Rough figures, taken from calculations and perturbed at random

Calculations on F in place of one O atom next to a vacancy on the O site in monoclinic HfO2 with approximate HSE06 yield an energy released by the reaction F_O(+1) + v_O(-1) → F_O–v_O(0) of -0.27 eV.
With approximate HSE06, we obtain for F on O's site next to Si on Hf's site in HfZrO4 (space group Pc) (an ordered alloy) (remark: some electrons of F_O–Si_Hf(-2) may be the host's own; some electrons of F_O–Si_Hf(-3) may be the host's own) a -2/-3 level relative to the VBM of 5.3 eV.